# Properties predicted by machine learning for possibly hypothetical materials (not simulated directly)

- a-Lu<sub>2</sub>Si<sub>2</sub>O<sub>7</sub> on an indium phosphide substrate: ML-r2SCAN with hybrid band edges (remark: a learned potential made the glass; this method failed a lab check) conduction band offset (Lu<sub>2</sub>Si<sub>2</sub>O<sub>7</sub> relative to InP) 3.30 eV
- a-Ca<sub>2</sub>Ga<sub>2</sub>O<sub>5</sub> on a ML tungsten diselenide substrate: ML-r2SCAN with hybrid band edges (remark: a learned potential made the glass; this method failed a lab check) conduction band offset (Ca<sub>2</sub>Ga<sub>2</sub>O<sub>5</sub> relative to WSe<sub>2</sub>) 1.54 eV
- a-Al<sub>0.9</sub>Ba<sub>0.1</sub>O<sub>1.45</sub> on a 4H-SiC substrate: ML-r2SCAN with hybrid band edges (remark: a learned potential made the glass; this method failed a lab check) conduction band offset (Al<sub>0.9</sub>Ba<sub>0.1</sub>O<sub>1.45</sub> relative to 4H-SiC) 0.97 eV
- a-Si<sub>0.8</sub>Nb<sub>0.2</sub>O<sub>2.1</sub> on a ML molybdenum disulfide substrate: ML-r2SCAN with hybrid band edges (remark: a learned potential made the glass; this method failed a lab check) conduction band offset (Si<sub>0.8</sub>Nb<sub>0.2</sub>O<sub>2.1</sub> relative to MoS<sub>2</sub>) 1.74 eV
- a-Al<sub>0.5</sub>Ta<sub>0.5</sub>Si<sub>1.5</sub>N<sub>0.17</sub> on a ML tungsten disulfide substrate: ML-r2SCAN with hybrid band edges (remark: a learned potential made the glass; this method failed a lab check) conduction band offset (Al<sub>0.5</sub>Ta<sub>0.5</sub>Si<sub>1.5</sub>N<sub>0.17</sub> relative to WS<sub>2</sub>) 0.73 eV
- a-Ta<sub>0.8</sub>Si<sub>0.2</sub>O<sub>1.46</sub>N<sub>0.63</sub> on a 4H-SiC substrate: ML-r2SCAN with hybrid band edges (remark: a learned potential made the glass; this method failed a lab check) conduction band offset (Ta<sub>0.8</sub>Si<sub>0.2</sub>O<sub>1.46</sub>N<sub>0.63</sub> relative to 4H-SiC) -0.02 eV
- a-La<sub>0.7</sub>Be<sub>0.3</sub>O<sub>1.35</sub> on a silicon substrate: ML-r2SCAN with hybrid band edges (remark: a learned potential made the glass; this method failed a lab check) conduction band offset (La<sub>0.7</sub>Be<sub>0.3</sub>O<sub>1.35</sub> relative to Si) 2.04 eV
- a-B<sub>0.8</sub>P<sub>0.2</sub>O<sub>1.7</sub> on a gallium nitride substrate: ML-r2SCAN with hybrid band edges (remark: a learned potential made the glass; this method failed a lab check) conduction band offset (B<sub>0.8</sub>P<sub>0.2</sub>O<sub>1.7</sub> relative to GaN) 4.79 eV
- amorphous Sc0.5Si0.5O1.27N0.32 on monolayer WS2: ML-r2SCAN with hybrid band edges (remark: a learned potential made the glass; this method failed a lab check) conduction band offset (Sc<sub>0.5</sub>Si<sub>0.5</sub>O<sub>1.27</sub>N<sub>0.32</sub> relative to WS<sub>2</sub>) 2.02 eV
- a-Ga<sub>0.8</sub>Nd<sub>0.2</sub>O<sub>1.5</sub> on a 4H-SiC substrate: ML-r2SCAN with hybrid band edges (remark: a learned potential made the glass; this method failed a lab check; 4f levels left out) conduction band offset (Ga<sub>0.8</sub>Nd<sub>0.2</sub>O<sub>1.5</sub> relative to 4H-SiC) -0.59 eV
- a-Dy<sub>0.7</sub>Hf<sub>0.3</sub>O<sub>1.65</sub> on a gallium nitride substrate: ML-r2SCAN with hybrid band edges (remark: a learned potential made the glass; this method failed a lab check; 4f levels left out) conduction band offset (Dy<sub>0.7</sub>Hf<sub>0.3</sub>O<sub>1.65</sub> relative to GaN) 1.53 eV
- amorphous Hf0.7La0.3O1.59N0.18 on GaN: ML-r2SCAN with hybrid band edges (remark: a learned potential made the glass; this method failed a lab check) conduction band offset (Hf<sub>0.7</sub>La<sub>0.3</sub>O<sub>1.59</sub>N<sub>0.18</sub> relative to GaN) 1.66 eV